Estimated by a model fitted to DFT

Fm-3m BaS(100) on R-3m RbLaS2(0001) by ML-estimated r2SCAN+rVV10 -> work of separation (WoS) 0.19 J/m^2
I4/mmm MoSi2(101)/Fddd TiGe2(010) stack by ML-estimated r2SCAN+rVV10 -> work of separation (WoS) 2.61 J/m^2
Pmmn RuB2(001) on P63/mmc Co(10-11) by ML-estimated r2SCAN+rVV10 -> work of separation (WoS) 3.48 J/m^2
P-3m1 CaZn2As2(10-11)/Pmn2_1 Cu2CdSiS4(010) stack by ML-estimated r2SCAN+rVV10 -> work of separation (WoS) 0.49 J/m^2
Pnma Ni2Ge(001)/P3_121 BeF2(10-10) stack by ML-estimated r2SCAN+rVV10 (remark: this method failed a lab check: work of separation) -> work of separation (WoS) 0.62 J/m^2
Fd-3m LiGa(111)/Pm-3m Na3OCl(100) stack by ML-estimated r2SCAN+rVV10 (remark: this method failed a lab check: work of separation) -> work of separation (WoS) 1.03 J/m^2
Pnma CoB(110) on Fm-3m PbS(100) by ML-estimated r2SCAN+rVV10 (remark: this method failed a lab check: work of separation) -> work of separation (WoS) 1.73 J/m^2
Fm-3m ScSe(100) on Pmmn Ag3Sn(001) by ML-estimated r2SCAN+rVV10 -> work of separation (WoS) 1.04 J/m^2
P6_422 TaSi2(10-10)/Pm-3m AuZn(100) stack by ML-estimated r2SCAN+rVV10 -> work of separation (WoS) 2.72 J/m^2
I4/m Ti5Se4(100)/P6_3/mmc TiSe(10-10) stack by ML-estimated r2SCAN+rVV10 -> work of separation (WoS) 0.99 J/m^2
P4/mcc TaTe4(110)/Cmcm ZrSi(010) stack by ML-estimated r2SCAN+rVV10 -> work of separation (WoS) 0.88 J/m^2
R32 Ni3S2(21-31) on I-42d AgAlTe2(110) by ML-estimated r2SCAN+rVV10 (remark: this method failed a lab check: work of separation) -> work of separation (WoS) 0.39 J/m^2